Machine-learning estimates, not calculations

crystal & space group & system & functional & migration barrier [eV] \\
\hline
fluorite-type CaF2 & Fm-3m & interstitial Au (Au_i) diffusion, singly negative & ML-estimated r²SCAN & 1.19 \\
4H-SiC & P6_3mc & Li–vacancy pair moving on the Si sublattice, singly positive & estimated HSE06 & 4.62 \\
corundum Al2O3 & R-3c & interstitial W (W_i) diffusion, net charge 0 & estimated r²SCAN & 2.32 \\
GaP & F-43m & Ca migration by the interstitial mechanism, zinc-blende, charge +2 & ML-estimated r²SCAN & 1.46 \\
zircon-type HfSiO4 & I4_1/amd & interstitial Ag (Ag_i) diffusion, doubly positive & ML-estimated HSE06 & 0.28 \\
AlAs & - & interstitial Ta (Ta_i) diffusion, net charge 0 & ML-HSE06 & 1.85 \\
bixbyite Y2O3 & Ia-3 & interstitial Bi (Bi_i) diffusion, triply positive & ML-HSE06 & 1.69 \\
diamond-cubic C & Fd-3m & Zr–vacancy pair moving on the C sublattice, net charge 0 & ML-r²SCAN & 9.45 \\
tetragonal ZrO2 & P4_2/nmc & S–vacancy pair moving on the O sublattice, doubly positive & ML-predicted HSE06 & 1.6 \\
AlN & - & Se–vacancy pair moving on the N sublattice, doubly positive & ML-HSE06 & 4.89 \\
InP & F-43m & Se migration by the interstitial mechanism, zinc-blende, charge 0 & ML-predicted r²SCAN & 0.87 \\
MgO & - & Cl–vacancy pair moving on the O sublattice, triply positive & ML-predicted r²SCAN & 2.28 \\
garnet Y3Al5O12 & Ia-3d & interstitial As (As_i) diffusion, triply positive & surrogate r²SCAN & 1.28 \\
hexagonal BN & P6_3/mmc & interstitial Cr (Cr_i) diffusion, triply positive & surrogate r²SCAN & 0.88 \\
Ge & Fd-3m & Re migration by the vacancy mechanism, diamond-cubic, on Ge's site, paired with a vacancy of Ge, charge -1 & ML-predicted HSE06 & 1.91 \\
Si & - & interstitial vanadium diffusion, singly positive & ML-predicted r²SCAN & 1.19 \\